{"compound": "CsCdCl3", "space_group": "Pnma", "system": "interstitial Cl, in the growth that favours it most", "method": "ML-r2SCAN+rVV10 with HSE06 band edges", "remark": "further charges may be stable", "formation energy with Fermi level in mid gap [eV]": 2.02}
{"compound": "ZnBe3Te4", "space_group": "P-43m", "system": "H_i, under the most favorable growth conditions for the defect", "method": "ML-r2SCAN with HSE06 band edges", "remark": "further charges may be stable", "formation energy with Fermi level in mid gap [eV]": 1.76}
{"compound": "Ba3SiS5", "space_group": "Pnma", "system": "Na_Ba", "method": "an ML model of the study of a defect (r2SCAN+rVV10, against HSE06's band edges)", "remark": "further charges may be stable", "defect's formation energy in mid-gap, under the growth that favours it [eV]": -0.54}
{"compound": "KNaLaNbO5", "space_group": "P4/nmm", "system": "Gd_La, under the most favorable growth conditions for the defect", "method": "ML-r2SCAN with HSE06 band edges", "remark": "further charges may be stable", "formation energy with Fermi level in mid gap [eV]": -0.10}
{"compound": "Pb2SbI", "space_group": "R-3m", "system": "Zn_i", "method": "an ML model of the study of a defect (r2SCAN+rVV10, against HSE06's band edges)", "remark": "further charges may be stable", "defect's formation energy in mid-gap, under the growth that favours it [eV]": 1.70}
{"compound": "xenotime-type holmium(III) arsenate", "system": "Pu_Ho, under the most favorable growth conditions for the defect", "method": "ML-r2SCAN with HSE06 band edges", "remark": "further charges may be stable", "formation energy with Fermi level in mid gap [eV]": 0.10}
{"compound": "Ba2Be2HfO6", "space_group": "R-3m", "system": "Nb on Hf's site, in the growth that favours it most", "method": "ML-r2SCAN with HSE06 band edges", "remark": "further charges may be stable", "formation energy with Fermi level in mid gap [eV]": 0.32}
{"compound": "RaSiO3", "space_group": "P-1", "system": "Al_Si, under the most favorable growth conditions for the defect", "method": "ML-r2SCAN with HSE06 band edges", "remark": "further charges may be stable", "formation energy with Fermi level in mid gap [eV]": 0.20}
{"compound": "Sc3Zn3In13As12S9", "space_group": "P21/c", "system": "As on S's site, in the growth that favours it most", "method": "ML-r2SCAN+rVV10 with HSE06 band edges", "remark": "further charges may be stable", "formation energy with Fermi level in mid gap [eV]": 0.24}
{"compound": "ZnInAlO4", "space_group": "R3m", "system": "F_O, under the most favorable growth conditions for the defect", "method": "ML-r2SCAN with HSE06 band edges", "remark": "further charges may be stable", "formation energy with Fermi level in mid gap [eV]": -0.78}
{"compound": "AgMgF3", "space_group": "Pm-3m", "system": "F_i, under the most favorable growth conditions for the defect", "method": "ML-r2SCAN with HSE06 band edges", "remark": "further charges may be stable", "formation energy with Fermi level in mid gap [eV]": 1.03}
{"compound": "SrAg2SiSe4", "space_group": "I222", "system": "La_Sr, under the most favorable growth conditions for the defect", "method": "ML-r2SCAN with HSE06 band edges", "remark": "further charges may be stable", "formation energy with Fermi level in mid gap [eV]": 1.04}
{"compound": "Be3CdSe4", "space_group": "P-43m", "system": "Se_Cd, under the most favorable growth conditions for the defect", "method": "ML-r2SCAN with HSE06 band edges", "remark": "further charges may be stable", "formation energy with Fermi level in mid gap [eV]": 1.71}
{"compound": "Sc3CuSnSe7", "space_group": "P63", "system": "Vac_Sc, under the most favorable growth conditions for the defect", "method": "ML-r2SCAN+rVV10 with HSE06 band edges", "remark": "further charges may be stable", "formation energy with Fermi level in mid gap [eV]": 1.61}
{"compound": "chalcopyrite BeGeN2", "system": "Mg_Ge", "method": "an ML model of the study of a defect (r2SCAN, against HSE06's band edges, with one trapped carrier's self-interaction removed)", "remark": "further charges may be stable", "defect's formation energy in mid-gap, under the growth that favours it [eV]": 2.31}
{"compound": "BiInSe3", "space_group": "R3m", "system": "Li_i, under the most favorable growth conditions for the defect", "method": "ML-r2SCAN+rVV10 with HSE06 band edges", "remark": "further charges may be stable", "formation energy with Fermi level in mid gap [eV]": 0.21}
{"compound": "Zn4(P2S6)3", "space_group": "C2/m", "system": "Cl_S, under the most favorable growth conditions for the defect", "method": "ML-r2SCAN+rVV10 with HSE06 band edges", "remark": "further charges may be stable", "formation energy with Fermi level in mid gap [eV]": 1.25}
{"compound": "CuInGeSe4", "space_group": "I-4", "system": "Nd on In's site, in the growth that favours it most", "method": "ML-r2SCAN+rVV10 with HSE06 band edges", "remark": "further charges may be stable", "formation energy with Fermi level in mid gap [eV]": 1.58}
{"compound": "ordered CdTe0.25Se0.75", "space_group": "P-43m", "system": "As_Se, under the most favorable growth conditions for the defect", "method": "ML-r2SCAN+rVV10 with HSE06 band edges", "remark": "further charges may be stable", "formation energy with Fermi level in mid gap [eV]": 0.85}
{"compound": "ordered Ge0.125Si0.875", "space_group": "P-43m", "system": "Ti_Ge, under the most favorable growth conditions for the defect", "method": "ML-r2SCAN with HSE06 band edges", "remark": "further charges may be stable", "formation energy with Fermi level in mid gap [eV]": 2.51}
{"compound": "silicon(IV) sulfide", "space_group": "P21/c", "system": "Al_Si, under the most favorable growth conditions for the defect", "method": "ML-r2SCAN+rVV10 with HSE06 band edges", "remark": "further charges may be stable", "formation energy with Fermi level in mid gap [eV]": 0.19}
{"compound": "LiSrP", "space_group": "P63/mmc", "system": "Vac_Sr, under the most favorable growth conditions for the defect", "method": "ML-r2SCAN with HSE06 band edges", "remark": "further charges may be stable", "formation energy with Fermi level in mid gap [eV]": 1.66}
{"compound": "Al2BiP", "space_group": "I-42d", "system": "C_P", "method": "an ML model of the study of a defect (r2SCAN+rVV10, against HSE06's band edges)", "remark": "further charges may be stable", "defect's formation energy in mid-gap, under the growth that favours it [eV]": 1.20}
{"compound": "Li4Sb3NbO12", "space_group": "R3", "system": "Sb vacancy, in the growth that favours it most", "method": "ML-r2SCAN with HSE06 band edges", "remark": "further charges may be stable", "formation energy with Fermi level in mid gap [eV]": 7.13}
{"compound": "RhSbP", "space_group": "P21/c", "system": "Ge_P, under the most favorable growth conditions for the defect", "method": "ML-r2SCAN with HSE06 band edges", "remark": "further charges may be stable", "formation energy with Fermi level in mid gap [eV]": 0.33}
{"compound": "Li2TlScCl6", "space_group": "P-1", "system": "Ce on Li's site, in the growth that favours it most", "method": "ML-r2SCAN+rVV10 with HSE06 band edges", "remark": "further charges may be stable", "formation energy with Fermi level in mid gap [eV]": 0.38}
{"compound": "H3SI", "space_group": "Pm-3m", "system": "Vac_I, under the most favorable growth conditions for the defect", "method": "ML-r2SCAN+rVV10 with HSE06 band edges", "remark": "further charges may be stable", "formation energy with Fermi level in mid gap [eV]": 1.11}
{"compound": "Sr2CaTi3O9", "space_group": "P63mc", "system": "F on O's site", "method": "an ML model of the study of a defect (r2SCAN, against HSE06's band edges)", "remark": "further charges may be stable", "defect's formation energy in mid-gap, under the growth that favours it [eV]": -1.71}
{"compound": "W3MoTe8", "space_group": "P-6m2", "system": "Nb on Mo's site, in the growth that favours it most", "method": "ML-r2SCAN with HSE06 band edges", "remark": "further charges may be stable", "formation energy with Fermi level in mid gap [eV]": -0.27}
{"compound": "Lu2Al4O9", "space_group": "P-3c1", "system": "Cu_i", "method": "an ML model of the study of a defect (r2SCAN, against HSE06's band edges)", "remark": "further charges may be stable", "defect's formation energy in mid-gap, under the growth that favours it [eV]": 4.06}
{"compound": "La3Nd3Ga2Te12", "space_group": "Cmc21", "system": "Hf_La", "method": "an ML model of the study of a defect (r2SCAN+rVV10, against HSE06's band edges)", "remark": "further charges may be stable", "defect's formation energy in mid-gap, under the growth that favours it [eV]": 1.13}
{"compound": "Na2Cu4S3", "space_group": "C2/m", "system": "interstitial H, in the growth that favours it most", "method": "ML-r2SCAN with HSE06 band edges", "remark": "further charges may be stable", "formation energy with Fermi level in mid gap [eV]": 1.51}